Estimates, from a fitted model

Columns: ML-estimated total thermal conductivity [W/(m K)]; ML-estimated enthalpy of formation ΔH_f [eV per atom]; ML-estimated elastic modulus [GPa]; ML-estimated melting point [kelvin]
ErScO3: 2.78 -3.9 230 2398
NbCu3Te0.76S3.24: 2.61 -0.63 65 1333
Fe2O: 10.8 -0.8 120 1463
Bi2Sn3Se6: 0.63 -0.42 51 936
CuSn0.68Co1.32Se4: 1.11 -0.39 75 994
H2PbO2: 2.25 -1.0 29.8 688
Cr4GaAgS8: 2.33 -0.8 94 1535
ZnY2Se4: 2.14 -1.8 64 1676
TaEuBa2O6: 3.05 -3.4 174 2526
LuP3H6O6: 2.16 -1.6 35.2 641
TcCaAs3 (Pnma): 2.99 -0.62 123 1361
YO0.03N0.97: 11.6 -2.0 303 3010
Mg3Ti2As2Zn2O14: 2.49 -2.5 155 1486
Al2MgSe4: 2.54 -1.2 58 1368
FeCuAsO5: 4.31 -1.4 120 1306
BaCrP: 3.17 -0.8 71 1624
NbIn3O7: 2.08 -2.2 186 1899
CoDySb (F-43m): 2.40 -0.76 131 1710
K3Ta3Al2O12: 2.50 -3.0 167 1765
EuS2Pd2: 4.08 -1.1 82 1412
Hf3Sb4Pd3: 2.33 -0.75 138 1707
SiGeTe3: 1.31 -0.16 31.8 774
Ca2YbO2: 2.78 -2.7 100 1939
Bi3.99Sb0.01HgS7: 0.68 -0.31 46.9 991
GeO: 6.4 -1.4 74 1023
SnBi6Se10: 0.73 -0.33 51 945
NaH2ClO: 1.85 -1.5 29.7 581
LiCu: 118 -0.05 43.9 751
K0.96Na0.04Se: 0.74 -1.1 20.6 865
Cr2Ge: 5.1 -0.12 167 1513
ZrK2TeO6: 6.4 -2.4 240 1942
Ni2O (Pn-3m): 22.3 -0.60 129 1493